Predictions of a model fitted to DFT for possibly hypothetical materials (not simulated directly).

According to ML-r²SCAN, Ti$_8$Cr$_2$Si$_3$Ni$_{15}$ (space group P4/mmm) has a VLT (10 nm film) of 22.3 %.
According to ML-r²SCAN+rVV10, CaCoGe (space group P4/nmm) has a VLT (10 nm film) of 36.5 %.
At the ML-r²SCAN level, Sc4Rh5Ru (space group C2/m) shows a VLT (10 nm film) of 29.7 %.
At the ML-r²SCAN level, La$_2$PtGa (space group P2$_1$/m) shows a VLT (10 nm film) of 34.6 %.
At the ML-r²SCAN level, DyIrSi (space group Pnma) shows a VLT (10 nm film) of 31.6 %.
At the ML-r²SCAN level, Ge$_3$Te$_2$P$_2$N$_3$ (space group Pm$\bar{3}$m) shows a VLT (10 nm film) of 20.3 %.
At the ML-r²SCAN level, Zr$_3$Pd$_4$Zn$_2$ (space group C2/m) shows a VLT (10 nm film) of 28.1 %.
According to ML-r²SCAN, CoRh$_4$Pt$_5$ (space group P4/mmm) has a VLT (10 nm film) of 14.1 %.